{"compound": "Cu2CdSnTe2S2", "space_group": "C2", "system": "N on S's site", "method": "ML-r2SCAN+rVV10 with HSE06 band edges", "remark": "further charges may be stable", "(1-/0) level relative to the valence band maximum [eV]": 0.0}